Approximate values: calculated results with some random noise added.

In the approximate r²SCAN description of Al migration by the vacancy mechanism in SiC (P63mc, 4H, on Si's site, paired with a vacancy of Si, charge -1, unpaired electrons: 2), the activation barrier for 3D migration (upper bound) is 5.0 eV.
The approximate r²SCAN result for the activation barrier for 3D migration (upper bound) of Zr diffusing interstitially in orthorhombic YF$_3$ (yttrium(III) fluoride) (Pnma, orthorhombic, +4 charge state) (remark: The lowest form's or the saddle's largest moves, in the smaller cell and then in HSE06, add up to over 0.8 Å, so HSE06's value is less sure) is 2.40 eV.
Using approximate r²SCAN, we find that the activation barrier for 3D migration (upper bound) for Cl diffusing interstitially in tetragonal GeO$_2$ (germanium oxide) (P4$_2$/mnm, rutile, -1 charge state) (remark: In r2SCAN a form with the displaced host atom further from the guest, or the host further rearranged, lies up to 0.3 eV below the lowest compact form) is about 0.5 eV.
Approximate r²SCAN puts the two-dimensional migration barrier ΔE$_m$ in the (0 1 0) plane (upper limit) for N diffusing interstitially in monoclinic HfZrO$_4$ (hafnium zirconate) (Pc, ordered ferroelectric, -3 charge state) at about 1.41 eV.
If approximate r²SCAN is used for Be diffusing interstitially in orthorhombic HfO$_2$ (hafnium dioxide) (Pca2$_1$, polar orthorhombic, +2 charge state), the resulting activation barrier for 3D migration (upper bound) is 2.70 eV.
Going by approximate r²SCAN, the activation barrier for 3D migration (upper bound) for diffusion of Ga-site Si via Ga vacancies in monoclinic Ga$_2$O$_3$ (gallia) (C2/m, β-phase, -2 charge state) (remark: r2SCAN's barrier changed by +0.40 eV from the smaller supercell to the larger, so it may not be converged in the cell's size) should be about 3.3 eV.
Within approximate r²SCAN, the two-dimensional migration barrier ΔE$_m$ in the (0 1 0) plane (upper limit) for C diffusing interstitially in monoclinic HfZrO$_4$ (hafnium zirconate) (Pc, ordered ferroelectric, +4 charge state) comes to about 1.67 eV.
